Machine-learning estimates, not calculations

## Im-3m W(110) on P6/mmm Li3N(10-10)
ML-estimated r²SCAN+rVV10 results
remark: this method failed a lab check: work of separation
separation work: 1.9 J m⁻²

## Fm-3m Ir(111) on Pm-3m YPd3(111)
ML-estimated r²SCAN+rVV10 results
separation work: 3.9 J m⁻²

## P63/mmc Cd(10-10) on Fd-3m YNi2(110)
ML-estimated r²SCAN+rVV10 results
separation work: 2.5 J m⁻²

## Fm-3m LaBi(100) on Pm-3m YMg(111)
ML-estimated r²SCAN+rVV10 results
separation work: 1.3 J m⁻²

## CuZn (110)–BaO-terminated BaSnO₃ (001) (cubic perovskite structure) interface
ML-estimated r²SCAN+rVV10 results
remark: this method failed a lab check: a work of adhesion's change between two substrates
ideal work of separation (W_sep): 0.8 J m⁻²

## P-3m1 PdTe2(0001) on Fm-3m Pd(111)
ML-estimated r²SCAN+rVV10 results
separation work: 2.4 J m⁻²

## cubic Co₂MnGa (110) on a cubic InSb (110) substrate
ML-estimated r²SCAN+rVV10 results
remark: this method failed a lab check: work of separation
separation work: 1.8 J m⁻²

## Fm-3m TbAs(100) on P63/mmc C(0001)
ML-estimated r²SCAN+rVV10 results
separation work: 0.2 J m⁻²

## TiAl(101) on O-ended PdCoO2(0001) (delafossite structure)
ML-estimated r²SCAN+rVV10 results
remark: this method has passed no lab check, and failed one on pairs that react
ideal work of separation (W_sep): 5 J m⁻²

## cubic LiZn (110) on a rhombohedral RbDyO₂ (101̄4) substrate
ML-estimated r²SCAN+rVV10 results
remark: this method failed a lab check: work of separation
separation work: 0.9 J m⁻²

## Fd-3m HfW2(111) on Pbcm PbO(100)
ML-estimated r²SCAN+rVV10 results
remark: this method failed a lab check: work of separation
separation work: 1.4 J m⁻²

## cubic LiGa (100) on a hexagonal V₂AlC (0001) substrate
ML-estimated r²SCAN+rVV10 results
separation work: 2.9 J m⁻²

## hexagonal ThNi₂ (101̄1) on a hexagonal PrBr₃ (101̄0) substrate
ML-estimated r²SCAN+rVV10 results
remark: this method failed a lab check: work of separation
separation work: 0.6 J m⁻²

## Au (111)–Al₂O₃ (011̄2) (corundum structure) interface
ML-estimated r²SCAN+rVV10 results
remark: this method failed a lab check: a work of adhesion's change between two substrates
ideal work of separation (W_sep): 0.8 J m⁻²

## hexagonal Ti₅Si₃ (0001) on a cubic Ni₃Si (111) substrate
ML-estimated r²SCAN+rVV10 results
separation work: 3.8 J m⁻²

## P-3m1 Ta2C(01-11) on Immm CsO(010)
ML-estimated r²SCAN+rVV10 results
remark: this method failed a lab check: work of separation
separation work: 1.9 J m⁻²